# Machine-learning estimates for real and hypothetical materials (not simulated directly)

- junction between InGaAs (56.25% In) and InAs, strained to AlP0.3125Sb0.6875 (001): ML-HSE06 + spin-orbit coupling (remark: this method failed a lab check) band offset VBM(In0.5625Ga0.4375As) − VBM(InAs) -0.07 eV
- junction between InGaAs (37.5% In) and InAlAs (12.5% In), strained to InP (001): ML-HSE06 + spin-orbit coupling (remark: this method failed a lab check) band offset VBM(In0.375Ga0.625As) − VBM(In0.125Al0.875As) 0.39 eV
- junction between In0.0625Ga0.9375P0.5625Sb0.4375 and Si0.03125Ge0.875Sn0.09375, strained to GaAs (001): ML-HSE06 + spin-orbit coupling (remark: this method failed a lab check) band offset VBM(In0.0625Ga0.9375P0.5625Sb0.4375) − VBM(Si0.03125Ge0.875Sn0.09375) -0.41 eV
- junction between GaAs and In0.625Al0.0625Ga0.3125As, strained to CdS0.75Te0.25 (110): ML-HSE06 + spin-orbit coupling (remark: this method failed a lab check) band offset VBM(GaAs) − VBM(In0.625Al0.0625Ga0.3125As) 0.18 eV
- junction between ZnCdSe (68.75% Zn) and Zn0.5625Cd0.1875Mg0.25S0.3125Se0.6875, strained to GaAs (110): ML-HSE06 + spin-orbit coupling (remark: this method failed a lab check) band offset VBM(Zn0.6875Cd0.3125Se) − VBM(Zn0.5625Cd0.1875Mg0.25S0.3125Se0.6875) 0.43 eV
- Al0.8125Ga0.1875Sb/In0.125Al0.875As on AlSb(001): ML-HSE06 + spin-orbit coupling (remark: this method failed a lab check) band offset VBM(Al0.8125Ga0.1875Sb) − VBM(In0.125Al0.875As) 0.36 eV
- Zn0.4375Cd0.5625Se/Si0.125Ge0.875 on Cd0.125Mg0.875S0.9375Se0.0625(001): ML-HSE06 + spin-orbit coupling (remark: this method failed a lab check) band offset VBM(Zn0.4375Cd0.5625Se) − VBM(Si0.125Ge0.875) -1.23 eV
- junction between InGaAs (37.5% In) and AlGaAs (18.75% Al), strained to GaAs (110): ML-HSE06 + spin-orbit coupling (remark: this method failed a lab check) band offset VBM(In0.375Ga0.625As) − VBM(Al0.1875Ga0.8125As) 0.30 eV
- junction between Hg0.25Cd0.6875Mg0.0625Te and GaP, strained to In0.75Ga0.25Sb (110): ML-HSE06 + spin-orbit coupling (remark: this method failed a lab check) band offset VBM(Hg0.25Cd0.6875Mg0.0625Te) − VBM(GaP) -0.27 eV
- junction between HgMgSe (68.75% Hg) and InAs, strained to GaSb (001): ML-HSE06 + spin-orbit coupling (remark: this method failed a lab check) band offset VBM(Hg0.6875Mg0.3125Se) − VBM(InAs) -0.47 eV
- junction between In0.6875Ga0.3125As0.375P0.625 and In0.3125Al0.6875As0.875P0.125, strained to InP (001): ML-HSE06 + spin-orbit coupling (remark: this method failed a lab check) band offset VBM(In0.6875Ga0.3125As0.375P0.625) − VBM(In0.3125Al0.6875As0.875P0.125) 0.10 eV
- junction between Si0.8125Ge0.125Sn0.0625 and Al0.75Ga0.25As0.9375Sb0.0625, strained to GaAs (001): ML-HSE06 + spin-orbit coupling (remark: this method failed a lab check) band offset VBM(Si0.8125Ge0.125Sn0.0625) − VBM(Al0.75Ga0.25As0.9375Sb0.0625) 0.33 eV
- MgS0.375Se0.3125Te0.3125/InP on MgSe0.9375Te0.0625(001): ML-HSE06 + spin-orbit coupling (remark: this method failed a lab check) band offset VBM(MgS0.375Se0.3125Te0.3125) − VBM(InP) -0.67 eV
- junction between MgS and AlGaAs (31.25% Al), strained to GaAs (110): ML-HSE06 + spin-orbit coupling (remark: this method failed a lab check) band offset VBM(MgS) − VBM(Al0.3125Ga0.6875As) -2.41 eV
- junction between ZnCdSe (18.75% Zn) and GaAsP (6.25% P), strained to GaAs (001): ML-HSE06 + spin-orbit coupling (remark: this method failed a lab check) band offset VBM(Zn0.1875Cd0.8125Se) − VBM(GaAs0.9375P0.0625) -0.62 eV
- junction between ZnSe and InGaSb (31.25% In), strained to Si0.25Ge0.75 (001): ML-HSE06 + spin-orbit coupling (remark: this method failed a lab check) band offset VBM(ZnSe) − VBM(In0.3125Ga0.6875Sb) -2.08 eV
- junction between AlGaAs (12.5% Al) and ZnSSe (12.5% Se), strained to GaAs (110): ML-HSE06 + spin-orbit coupling (remark: this method failed a lab check) band offset VBM(Al0.125Ga0.875As) − VBM(ZnS0.875Se0.125) 1.26 eV
- junction between ZnCdSe (43.75% Zn) and Hg0.375Cd0.375Mg0.25S0.625Se0.375, strained to Zn0.625Cd0.375Se (001): ML-HSE06 + spin-orbit coupling (remark: this method failed a lab check) band offset VBM(Zn0.4375Cd0.5625Se) − VBM(Hg0.375Cd0.375Mg0.25S0.625Se0.375) 0.24 eV
- junction between InAs and InGaAs (81.25% In), strained to GaSb (001): ML-HSE06 + spin-orbit coupling (remark: this method failed a lab check) band offset VBM(InAs) − VBM(In0.8125Ga0.1875As) -0.06 eV
- junction between InGaSb (12.5% In) and InAlAs (81.25% In), strained to InP (001): ML-HSE06 + spin-orbit coupling (remark: this method failed a lab check) band offset VBM(In0.125Ga0.875Sb) − VBM(In0.8125Al0.1875As) 0.94 eV
- junction between In0.0625Ga0.9375P0.9375Sb0.0625 and GaAsP (50% P), strained to AlP (001): ML-HSE06 + spin-orbit coupling (remark: this method failed a lab check) band offset VBM(In0.0625Ga0.9375P0.9375Sb0.0625) − VBM(GaAs0.5P0.5) -0.10 eV
- junction between Hg0.125Zn0.875Se0.3125Te0.6875 and In0.1875Ga0.8125P0.5Sb0.5, strained to GaAs (001): ML-HSE06 + spin-orbit coupling (remark: this method failed a lab check) band offset VBM(Hg0.125Zn0.875Se0.3125Te0.6875) − VBM(In0.1875Ga0.8125P0.5Sb0.5) -0.28 eV
- junction between GaAs0.6875P0.1875Sb0.125 and In0.0625Al0.3125Ga0.625P, strained to Si (001): ML-HSE06 + spin-orbit coupling (remark: this method failed a lab check) band offset VBM(GaAs0.6875P0.1875Sb0.125) − VBM(In0.0625Al0.3125Ga0.625P) 0.95 eV
- In0.625Ga0.375As0.125P0.875/AlP0.8125Sb0.1875 on GaAs(001): ML-HSE06 + spin-orbit coupling (remark: this method failed a lab check) band offset VBM(In0.625Ga0.375As0.125P0.875) − VBM(AlP0.8125Sb0.1875) 0.10 eV
- junction between AlSb and AlAsSb (50% Sb), strained to CdS0.5625Se0.4375 (001): ML-HSE06 + spin-orbit coupling (remark: this method failed a lab check) band offset VBM(AlSb) − VBM(AlAs0.5Sb0.5) 0.43 eV
- junction between In0.6875Ga0.3125P0.9375Sb0.0625 and Zn0.4375Cd0.5625Se0.1875Te0.8125, strained to InP0.75Sb0.25 (001): ML-HSE06 + spin-orbit coupling (remark: this method failed a lab check) band offset VBM(In0.6875Ga0.3125P0.9375Sb0.0625) − VBM(Zn0.4375Cd0.5625Se0.1875Te0.8125) -0.06 eV
- Hg0.3125Zn0.3125Cd0.375S0.1875Se0.8125/In0.3125Ga0.6875As0.125Sb0.875 on InP(001): ML-HSE06 + spin-orbit coupling (remark: this method failed a lab check) band offset VBM(Hg0.3125Zn0.3125Cd0.375S0.1875Se0.8125) − VBM(In0.3125Ga0.6875As0.125Sb0.875) -1.43 eV
- junction between Si and GaAsP (43.75% P), strained to AlAs0.9375P0.0625 (110): ML-HSE06 + spin-orbit coupling (remark: this method failed a lab check) band offset VBM(Si) − VBM(GaAs0.5625P0.4375) 0.06 eV
- junction between InAlAs (56.25% In) and MgS, strained to Zn0.625Cd0.375Se (001): ML-HSE06 + spin-orbit coupling (remark: this method failed a lab check) band offset VBM(In0.5625Al0.4375As) − VBM(MgS) 2.28 eV
- junction between ZnTe and In0.25Al0.75As0.4375Sb0.5625, strained to GaSb (001): ML-HSE06 + spin-orbit coupling (remark: this method failed a lab check) band offset VBM(ZnTe) − VBM(In0.25Al0.75As0.4375Sb0.5625) -0.22 eV
- junction between Zn0.4375Cd0.1875Mg0.375Se0.5625Te0.4375 and Hg0.25Zn0.1875Mg0.5625Se, strained to Zn0.625Cd0.375Se (001): ML-HSE06 + spin-orbit coupling (remark: this method failed a lab check) band offset VBM(Zn0.4375Cd0.1875Mg0.375Se0.5625Te0.4375) − VBM(Hg0.25Zn0.1875Mg0.5625Se) 0.63 eV
- junction between InGaAs (37.5% In) and Zn0.125Mg0.875S0.3125Se0.6875, strained to InP (110): ML-HSE06 + spin-orbit coupling (remark: this method failed a lab check) band offset VBM(In0.375Ga0.625As) − VBM(Zn0.125Mg0.875S0.3125Se0.6875) 1.87 eV